Properties predicted by machine learning for real and hypothetical materials (not calculations):

[ML-DFT-r2SCAN] MoAs2S in C2/m: bulk modulus B0 = 65 GPa
[ML-r2SCAN+U] Ba1 La2 Mg1 O12 Sr2 W2 in P1̄: bulk modulus B0 = 140 GPa
[ML-DFT-r2SCAN] LaMg4Rh in I-42m: bulk modulus B0 = 48.7 GPa
[ML-DFT-r2SCAN] Au1 P1 Te2 Y4 in P2/m: bulk modulus B0 = 69 GPa
[ML-DFT-r2SCAN] Co15BeBP15 in Cm: bulk modulus B0 = 206 GPa
[ML-DFT-r2SCAN] intermetallic YIn₂Ga₄Bi₅ in P4̄m2: bulk modulus B0 = 43.3 GPa
[ML-DFT-r2SCAN] SrGa in Pnma: bulk modulus B0 = 32.1 GPa
[ML-DFT-r2SCAN] intermetallic SrCaLaIn₉ in R3̄m: bulk modulus B0 = 43.9 GPa
[ML-r2SCAN+rVV10] cesium zinc iodide CsZnI₃ in Cmcm: bulk modulus B0 = 12.9 GPa
[ML-r2SCAN+rVV10] vanadium niobium boride VNbB₄ in P6/mmm: bulk modulus B0 = 294 GPa
[ML-r2SCAN+rVV10] Ge2 Hf1 Pd5 W2 in P4/mmm: bulk modulus B0 = 211 GPa
[ML-DFT-r2SCAN] intermetallic Sc₂NiRu₃ in Pnma: bulk modulus B0 = 184 GPa